## CoPd on top of amorphous ZrO$_{2}$, with 7 O/nm² at the interface
ML-r²SCAN results
remark: a learned potential made the glass
work of separation W$_{sep}$ without relaxation: 2.5 J m-2

## Lu$_{3}$Ba on top of amorphous HfSiO$_{4}$
ML-r²SCAN results
remark: a learned potential made the glass
work of separation W$_{sep}$ without relaxation: 2.7 J m-2

## crystalline MoV on top of amorphous ZrO$_{2}$, with 2 O/nm² at the interface
ML-r²SCAN results
remark: a learned potential made the glass
work of separation W$_{sep}$ without relaxation: 3.2 J m-2

## crystalline Ag$_{3}$Ti on top of amorphous ZrO$_{2}$, with 2 O/nm² at the interface
ML-r²SCAN results
remark: a learned potential made the glass
work of separation W$_{sep}$ without relaxation: 3.0 J m-2

## HfSi on top of amorphous ZrO$_{2}$, with 7 O/nm² at the interface
ML-r²SCAN results
remark: a learned potential made the glass
work of separation W$_{sep}$ without relaxation: 3.4 J m-2

## YHf on top of amorphous HfSiO$_{4}$, with 2 O/nm² at the interface
ML-r²SCAN results
remark: a learned potential made the glass
work of separation W$_{sep}$ without relaxation: 2.9 J m-2

## NiW on top of amorphous ZrO$_{2}$
ML-r²SCAN results
remark: a learned potential made the glass
work of separation W$_{sep}$ without relaxation: 2.6 J m-2

## HfSi on top of amorphous ZrO$_{2}$
ML-r²SCAN results
remark: a learned potential made the glass
work of separation W$_{sep}$ without relaxation: 2.7 J m-2

## Au3Nb on amorphous ZrO2
ML-r²SCAN results
remark: a learned potential made the glass
work of separation W$_{sep}$ without relaxation: 0.9 J m-2

## Pt3V on amorphous HfO2 with 4.5 O/nm² between them
ML-r²SCAN results
remark: a learned potential made the glass
work of separation W$_{sep}$ without relaxation: 2.9 J m-2

## crystalline MoC on top of amorphous HfSiO$_{4}$
ML-r²SCAN results
remark: a learned potential made the glass
work of separation W$_{sep}$ without relaxation: 0.9 J m-2

## W$_{3}$Zr on top of amorphous HfSiO$_{4}$, with 7 O/nm² at the interface
ML-r²SCAN results
remark: a learned potential made the glass
work of separation W$_{sep}$ without relaxation: 1.8 J m-2

## crystalline NbAlN$_{2}$ on top of amorphous ZrO$_{2}$
ML-r²SCAN results
remark: a learned potential made the glass
work of separation W$_{sep}$ without relaxation: 3.1 J m-2

## crystalline Nb$_{3}$TiN$_{4}$ on top of amorphous HfO$_{2}$
ML-r²SCAN results
remark: a learned potential made the glass
work of separation W$_{sep}$ without relaxation: 2.0 J m-2

## CoTi on top of amorphous HfO$_{2}$, with 2 O/nm² at the interface
ML-r²SCAN results
remark: a learned potential made the glass
work of separation W$_{sep}$ without relaxation: 3.7 J m-2

## crystalline Cr3Ir on amorphous Al2O3
ML-r²SCAN results
remark: a learned potential made the glass
work of separation W$_{sep}$ without relaxation: 2.6 J m-2

## VIr on amorphous Al2O3
ML-r²SCAN results
remark: a learned potential made the glass
work of separation W$_{sep}$ without relaxation: 2.5 J m-2

## crystalline HfWC$_{2}$ on top of amorphous ZrO$_{2}$
ML-r²SCAN results
remark: a learned potential made the glass
work of separation W$_{sep}$ without relaxation: 2.2 J m-2

## crystalline Ta$_{3}$Pb on top of amorphous Al$_{2}$O$_{3}$, with 7 O/nm² at the interface
ML-r²SCAN results
remark: a learned potential made the glass
work of separation W$_{sep}$ without relaxation: 1.8 J m-2

## TaMg on top of amorphous HfSiO$_{4}$
ML-r²SCAN results
remark: a learned potential made the glass
work of separation W$_{sep}$ without relaxation: 1.4 J m-2

## crystalline MoAlC$_{2}$ on top of amorphous Al$_{2}$O$_{3}$
ML-r²SCAN results
remark: a learned potential made the glass
work of separation W$_{sep}$ without relaxation: 2.0 J m-2

## Sn3Zn on amorphous Al2O3
ML-r²SCAN results
remark: a learned potential made the glass
work of separation W$_{sep}$ without relaxation: 0.5 J m-2

## crystalline Ti$_{3}$ScN$_{4}$ on top of amorphous ZrO$_{2}$
ML-r²SCAN results
remark: a learned potential made the glass
work of separation W$_{sep}$ without relaxation: 2.0 J m-2

## Ca$_{3}$Ir on top of amorphous HfO$_{2}$, with 4.5 O/nm² at the interface
ML-r²SCAN results
remark: a learned potential made the glass
work of separation W$_{sep}$ without relaxation: 3.0 J m-2

## Hf$_{3}$Ba on top of amorphous Al$_{2}$O$_{3}$
ML-r²SCAN results
remark: a learned potential made the glass
work of separation W$_{sep}$ without relaxation: 2.2 J m-2

## TaMn on top of amorphous HfSiO$_{4}$
ML-r²SCAN results
remark: a learned potential made the glass
work of separation W$_{sep}$ without relaxation: 2.1 J m-2

## crystalline PtN on top of amorphous HfSiO$_{4}$
ML-r²SCAN results
remark: a learned potential made the glass
work of separation W$_{sep}$ without relaxation: 1.0 J m-2

## largely disordered NiZr on top of amorphous ZrO$_{2}$, with 2 O/nm² at the interface
ML-r²SCAN results
remark: a learned potential made the glass
work of separation W$_{sep}$ without relaxation: 4.3 J m-2

## crystalline Zr$_{3}$WC$_{4}$ on top of amorphous Al$_{2}$O$_{3}$
ML-r²SCAN results
remark: a learned potential made the glass
work of separation W$_{sep}$ without relaxation: 1.4 J m-2

## Mg3Ba on amorphous HfO2
ML-r²SCAN results
remark: a learned potential made the glass
work of separation W$_{sep}$ without relaxation: 1.9 J m-2

## Ga$_{3}$Y on top of amorphous ZrO$_{2}$, with 4.5 O/nm² at the interface
ML-r²SCAN results
remark: a learned potential made the glass
work of separation W$_{sep}$ without relaxation: 3.3 J m-2

## Ba3Ni on amorphous SiO2
ML-r²SCAN results
remark: a learned potential made the glass
work of separation W$_{sep}$ without relaxation: 2.5 J m-2